Formula  Functional  ΔG_seg at grain boundaries [eV]
Ag alloyed with Ba (T = 800 K)  ML-DFT (r2SCAN)  -1.30
Al alloyed with As (T = 550 K)  ML-DFT (r2SCAN)  -0.49
Cl in hcp Co at 550 K  ML-DFT (r2SCAN)  -1.12
H in Ag at 800 K  ML-DFT (r2SCAN)  0.01
Al alloyed with H (T = 400 K)  ML-DFT (r2SCAN)  -0.23
Au alloyed with Cd (T = 550 K)  ML-DFT (r2SCAN)  -0.23
Pt alloyed with Zr (T = 600 K)  ML-DFT (r2SCAN)  -0.18
Rh alloyed with Tl (T = 700 K)  ML-DFT (r2SCAN)  -0.80
Ta alloyed with Pd (T = 700 K)  ML-DFT (r2SCAN)  -0.52
Ta alloyed with La (T = 500 K)  ML-DFT (r2SCAN)  -1.36
Ta alloyed with K (T = 500 K)  ML-DFT (r2SCAN)  -1.78
Ta in Ni at 800 K  ML-DFT (r2SCAN)  -0.50
Sb in Ni at 400 K  ML-DFT (r2SCAN)  -0.76
W alloyed with Pd (T = 800 K)  ML-DFT (r2SCAN)  -1.48
Ta alloyed with W (T = 550 K)  ML-DFT (r2SCAN)  -0.14
Ag alloyed with F (T = 550 K)  ML-DFT (r2SCAN)  -0.62
Pd alloyed with Tl (T = 600 K)  ML-DFT (r2SCAN)  -0.27
Pd alloyed with W (T = 550 K)  ML-DFT (r2SCAN)  -0.16
Ag alloyed with La (T = 600 K)  ML-DFT (r2SCAN)  -0.93
Cu alloyed with Li (T = 750 K)  ML-DFT (r2SCAN)  -0.23
Tl-doped hcp-Co at 450 K  ML-DFT (r2SCAN)  -0.84
Au alloyed with Na (T = 600 K)  ML-DFT (r2SCAN)  -0.24
Al alloyed with Mo (T = 650 K)  ML-DFT (r2SCAN)  -0.34
Pt alloyed with Tl (T = 500 K)  ML-DFT (r2SCAN)  -0.47
Ni alloyed with P (T = 500 K)  ML-DFT (r2SCAN)  -1.06
Co alloyed with Sr (T = 650 K)  ML-DFT (r2SCAN)  -1.99
Ir in Al at 800 K  ML-DFT (r2SCAN)  -0.62
Co alloyed with I (T = 600 K)  ML-DFT (r2SCAN)  -1.27
Na in Pd at 750 K  ML-DFT (r2SCAN)  -0.22
Ag alloyed with Zn (T = 600 K)  ML-DFT (r2SCAN)  -0.14
Ag alloyed with Pb (T = 900 K)  ML-DFT (r2SCAN)  -0.27
Cu alloyed with Hf (T = 400 K)  ML-DFT (r2SCAN)  -0.88